YSc3O6 in P2_1/m, carbon replacing oxygen | ML-r²SCAN with HSE06 band edges (remark: further charges may be stable) | acceptor level (1−/0) above E_v 2.80 eV
chalcopyrite MgSnSb2, niobium replacing tin | ML-r²SCAN+rVV10 with HSE06 band edges (remark: further charges may be stable) | acceptor level (1−/0) above E_v 0.73 eV
LaMoSbO6 in P-1, Mo on Sb's site | ML-DD-RSH-CAM (remark: further charges may be stable) | acceptor level (1−/0) above E_v 3.85 eV
Zr2Pt2GaSb in I-42d, C on Sb's site | ML-r²SCAN with HSE06 band edges (remark: further charges may be stable) | acceptor level (1−/0) above E_v 0.29 eV
ordered Cd0.75Zn0.25Te in P-43m, zinc antisite on the tellurium site | ML-DD-RSH-CAM (remark: further charges may be stable) | acceptor level (1−/0) above E_v 1.82 eV
BaAlSnH in P3m1, H vacancy | ML-DD-RSH-CAM (remark: further charges may be stable) | acceptor level (1−/0) above E_v 0.82 eV
Ag2ZnGeS4 in Pmn21, Zn on Ge's site | ML-r²SCAN with HSE06 band edges (remark: further charges may be stable) | acceptor level (1−/0) above E_v 0.50 eV
MnCr2Se4 in Fd-3m, chromium antisite on the selenium site | ML-r²SCAN+rVV10 with HSE06 band edges (remark: further charges may be stable) | acceptor level (1−/0) above E_v 1.20 eV
SrSb2F12 in P-1, iridium replacing antimony | ML-DD-RSH-CAM (remark: further charges may be stable) | acceptor level (1−/0) above E_v 6.17 eV
Nb2S9 in P-1, fluorine replacing sulfur | ML-r²SCAN+rVV10 with HSE06 band edges (remark: further charges may be stable) | acceptor level (1−/0) above E_v 0.60 eV
CuMg2AlS4 in I-42m, N on S's site | ML-r²SCAN with HSE06 band edges (remark: further charges may be stable) | acceptor level (1−/0) above E_v 1.28 eV
YPO4 in I4_1/amd, magnesium replacing yttrium | ML-r²SCAN with HSE06 band edges (remark: further charges may be stable) | acceptor level (1−/0) above E_v 1.32 eV
Sr2Si in Pnma, aluminum replacing silicon | ML-r²SCAN with HSE06 band edges (remark: further charges may be stable) | acceptor level (1−/0) above E_v 0.54 eV
SiC in P6_3mc, boron replacing carbon | ML-HSE (remark: further charges may be stable) | acceptor level (1−/0) above E_v 0.77 eV
GeS2 in I4_1/acd, hafnium replacing germanium | ML-r²SCAN+rVV10 with HSE06 band edges (remark: further charges may be stable) | acceptor level (1−/0) above E_v 3.05 eV
Ca4BiSbTe in I2_12_12_1, tellurium vacancy | ML-HSE (remark: further charges may be stable) | acceptor level (1−/0) above E_v 1.61 eV
ordered GaAs0.875P0.125 in F-43m, germanium replacing phosphorus | ML-DD-RSH-CAM (remark: further charges may be stable) | acceptor level (1−/0) above E_v 0.08 eV
SnSe2 in P-3m1, Al on Sn's site | ML-HSE (remark: further charges may be stable) | acceptor level (1−/0) above E_v 0.39 eV
KTl2LaS3 in P2_1/m, antimony replacing sulfur | ML-HSE (remark: further charges may be stable) | acceptor level (1−/0) above E_v 0.74 eV
Zn3Be10S13 in P6_3, sulfur vacancy | ML-r²SCAN with HSE06 band edges (remark: further charges may be stable) | acceptor level (1−/0) above E_v 3.54 eV
Mg2TiO4 in P4122, Li on Mg's site | ML-r²SCAN with HSE06 band edges (remark: further charges may be stable) | acceptor level (1−/0) above E_v 1.21 eV
MgTiAl6ZnSnN10 in P1, nitrogen interstitial | ML-HSE (remark: further charges may be stable) | acceptor level (1−/0) above E_v 2.62 eV
ordered Mg0.5Cd0.25Zn0.25S in I-42m, lithium replacing cadmium | ML-r²SCAN with HSE06 band edges (remark: further charges may be stable) | acceptor level (1−/0) above E_v 0.86 eV
CaMg(CO3)2 in R-3, lithium replacing calcium | ML-r²SCAN with HSE06 band edges (remark: further charges may be stable) | acceptor level (1−/0) above E_v 1.92 eV
PdGeS3 in C2/m, nitrogen replacing sulfur | ML-HSE (remark: further charges may be stable) | acceptor level (1−/0) above E_v 1.05 eV
TlGa3(BO3)4 in P2/c, B vacancy | ML-r²SCAN with HSE06 band edges (remark: further charges may be stable) | acceptor level (1−/0) above E_v 2.41 eV
ZrOF2 in Pca2_1, oxygen antisite on the fluorine site | ML-HSE (remark: further charges may be stable) | acceptor level (1−/0) above E_v 1.80 eV
Rb2SiSe4 in C2/m, Se on Si's site | ML-r²SCAN with HSE06 band edges (remark: further charges may be stable) | acceptor level (1−/0) above E_v 1.68 eV
Ba3MgSb2O9 in P6_3/mmc, carbon replacing antimony | ML-r²SCAN with HSE06 band edges (remark: further charges may be stable) | acceptor level (1−/0) above E_v 1.84 eV
SrMgGe2O6 in C2/c, Ag on O's site | ML-r²SCAN with HSE06 band edges (remark: further charges may be stable) | acceptor level (1−/0) above E_v 3.81 eV
NaVO3 in R3c, interstitial hydrogen | ML-HSE (remark: further charges may be stable) | acceptor level (1−/0) above E_v 3.59 eV
CdBe3S4 in P-4m2, cadmium vacancy | ML-HSE (remark: further charges may be stable) | acceptor level (1−/0) above E_v 0.94 eV